Estimates, from a fitted model

Columns: ML-estimated band gap [electron volts]; ML-estimated bulk modulus [GPa]; ML-estimated thermal conductivity [W m⁻¹ K⁻¹]; ML-estimated Debye characteristic temperature [K]; ML-estimated CTE [10⁻⁶/K]
Cd₂.₉₄Zn₀.₀₆Se₃S₁₀, 2.28, 28.9, 1.1, 214, 14.0
RbN₃C₃O, 4.33, 12.4, 1.6, 184, 28.5
cubic LiSnAg₃Se₄ (P4̄3m, No. 215), 1.19, 37.1, 0.59, 171, 11.0
Cs8.9Rb0.1O2, 1.93, 4.08, 0.66, 61.4, 47.6
NaMn₂O₂, 2.48, 89, 4.7, 432, 17.6
KSnP₀.₉₈As₀.₀₂, 1.04, 32.7, 2.2, 254, 19.3
CaMgC₁.₉Ge₀.₁O₆, 6.51, 97, 4.7, 572, 13.6
Cd₀.₉₈Al₀.₀₂O, 2.59, 146, 6.7, 337, 13.7